| compound | functional | remark | work of separation W<sub>sep</sub> [J/m²] |
|---|---|---|---|
| Pb(001) on HfC(110) (rock salt structure) | ML-r2SCAN+rVV10 | this method failed a lab check | 2.2 |
| film of Pd(111) on MgCO<sub>3</sub>(10−14) | ML-r2SCAN+rVV10 | this method failed a lab check | 0.6 |
| film of Zr(0001) on KCl(001) | ML-r2SCAN+rVV10 | this method failed a lab check | 0.5 |
| film of Pd(001) on TiC(001) | ML-r2SCAN+rVV10 | this method failed a lab check | 3.3 |
| film of CoAl(110) on Li<sub>2</sub>O(110) | ML-r2SCAN+rVV10 | this method failed a lab check | 1.3 |
| film of NiAl(110) on Ti<sub>2</sub>N(111) | ML-r2SCAN+rVV10 | this method failed a lab check | 2.7 |
| Pt(001) on Y2O3(110) (bixbyite structure) | ML-r2SCAN+rVV10 | this method failed a lab check | 1.8 |
| Cu3Au(111) on Ti-ended Ti2SC(0001) (211 MAX structure) | ML-r2SCAN+rVV10 | this method failed a lab check | 4.0 |
| film of NiAl(110) on BaO-terminated BaTiO<sub>3</sub>(001) | ML-r2SCAN+rVV10 | this method failed a lab check | 0.8 |
| film of Ba(110) on anatase-structured TiO<sub>2</sub>(001) | ML-r2SCAN+rVV10 | this method failed a lab check | 1.9 |
| Re(0001) on Ti-ended Ti5Si3(10−11) (Mn5Si3 structure) | ML-r2SCAN+rVV10 | this method failed a lab check | 4.4 |
| film of Mg(0001) on NaF(110) | ML-r2SCAN+rVV10 | this method failed a lab check | 0.6 |
| film of Pb(111) on LaOBr(001) | ML-r2SCAN+rVV10 | this method failed a lab check | 0.2 |
| film of Cu(001) on CeO<sub>2</sub>(110) | ML-r2SCAN+rVV10 | this method failed a lab check | 1.4 |
| Sb(0001) on SrMoO3(110) (cubic perovskite structure) | ML-r2SCAN+rVV10 | this method failed a lab check | 0.7 |
| Be(0001) on NiSi(011) (MnP structure) | ML-r2SCAN+rVV10 | this method failed a lab check | 2.6 |